Surrogate-model predictions

estimated r2SCAN+rVV10 run on Fd-3m LaRu2(111)/P63/mmc Cd(10-10) interface finished: work of separation = 2.27 J/m²
estimated r2SCAN+rVV10 run on R-3m PdCoO2(0001) on P2/c ZnWO4(010) (remark: this method failed a lab check: work of separation) finished: work of separation = 1.74 J/m²
estimated r2SCAN+rVV10 run on P63/mmc Cd(0001)/Fm-3m SnF3(111) interface (remark: this method failed a lab check: work of separation) finished: work of separation = 0.39 J/m²
estimated r2SCAN+rVV10 run on Pnma SrRuO3(100)/P63/mmc Ta3AlC2(0001) interface finished: work of separation = 3.48 J/m²
estimated r2SCAN+rVV10 run on P63/mmc Ta2GaC(0001) on P-3m1 La2O3(0001) (remark: this method failed a lab check: work of separation) finished: work of separation = 1.84 J/m²
estimated r2SCAN+rVV10 run on Cmcm CaAg(001)/F-43m ThNiSn(110) interface (remark: this method failed a lab check: work of separation) finished: work of separation = 1.65 J/m²
estimated r2SCAN+rVV10 run on Fm-3m Au(100)/P63/mmc Ti(10-10) interface finished: work of separation = 4.14 J/m²
estimated r2SCAN+rVV10 run on I4/mcm Fe2B(001)/P2/c InTaO4(110) interface (remark: this method failed a lab check: work of separation) finished: work of separation = 1.81 J/m²
estimated r2SCAN+rVV10 run on P63/mmc La(0001)/Fddd TiSi2(001) interface finished: work of separation = 2.68 J/m²
estimated r2SCAN+rVV10 run on P42/mnm MoO2(100) on I4/mmm Sr3Ti2O7(001) (remark: this method failed a lab check: work of separation) finished: work of separation = 0.91 J/m²
estimated r2SCAN+rVV10 run on P213 CoSi(111)/P42/mnm Ti2N(210) interface finished: work of separation = 4.37 J/m²
estimated r2SCAN+rVV10 run on Pm-3n Mo3Ga(110)/I4/mcm TiSb2(110) interface finished: work of separation = 3.6 J/m²
estimated r2SCAN+rVV10 run on Pnma NiSi(011) on Im-3m Nb(100) finished: work of separation = 4.35 J/m²
estimated r2SCAN+rVV10 run on P63/mmc AlTi4N3(0001)/P63/mmc Ti3SiC2(0001) interface finished: work of separation = 5.82 J/m²
estimated r2SCAN+rVV10 run on Fm-3m LiI(100)/Immm Na2PtO2(001) interface finished: work of separation = 0.38 J/m²
estimated r2SCAN+rVV10 run on P63/mmc Ti(10-10)/C2/m TaTe2(20-1) interface finished: work of separation = 2.12 J/m²
estimated r2SCAN+rVV10 run on I41/amd Sn(101)/Fd-3m LiGa(110) interface finished: work of separation = 1.26 J/m²
estimated r2SCAN+rVV10 run on B-terminated TaB2(0001)–Ag(001) interface (remark: this method has passed no lab check, and failed one on pairs that react) finished: work of separation = 2.23 J/m²
estimated r2SCAN+rVV10 run on Pnma TiSi(210)/P63/mmc Ru(10-11) interface finished: work of separation = 4.7 J/m²
estimated r2SCAN+rVV10 run on P4/nmm ThOS(001)/P21/c NdSe2(100) interface finished: work of separation = 0.41 J/m²
estimated r2SCAN+rVV10 run on P4/mcc TaTe4(100)/Pm-3n V3Ge(100) interface finished: work of separation = 2.6 J/m²
estimated r2SCAN+rVV10 run on RuB2(110)–Be(0001) interface (remark: this method has passed no lab check, and failed one on pairs that react) finished: work of separation = 3.89 J/m²
estimated r2SCAN+rVV10 run on P63/mmc Ti3Al(0001) on I41/amd BaCu2O2(100) (remark: this method failed a lab check: work of separation) finished: work of separation = 2.64 J/m²
estimated r2SCAN+rVV10 run on Fm-3m KH(110)/Fm-3m K2Se(110) interface finished: work of separation = 0.55 J/m²